# Learned estimates of DFT results for possibly hypothetical materials (not calculations)

compound, method, barrier height Φ_Bn [eV]
Sb(0001) in contact with berlinite-type AlPO4(10−12), ML-r²SCAN+rVV10 with HSE06 band edges, 2.64
Sb(0001) in contact with Zr-terminated orthorhombic perovskite-type CaZrO3(010), ML-r²SCAN+rVV10 with HSE06 band edges, 3.02
Ba(110) in contact with BaO-terminated cubic perovskite-type BaSnO3(001), ML-r²SCAN+rVV10 with HSE06 band edges, -0.74
Pb(111) in contact with β-YF3-type YF3(001), ML-r²SCAN+rVV10 with HSE06 band edges, 4.16
Ta(110) in contact with calcite-type MgCO3(10−14), ML-r²SCAN+rVV10 with HSE06 band edges, 2.25
Pd(001) in contact with SnO2-terminated cubic perovskite-type BaSnO3(001), ML-r²SCAN+rVV10 with HSE06 band edges, 0.58
AgMg(110) in contact with scheelite-type CaMoO4(001), ML-r²SCAN+rVV10 with HSE06 band edges, 0.42
CuAu(101) on SiO2(0001) (quartz structure), ML-r²SCAN+rVV10 with HSE06 band edges, 2.75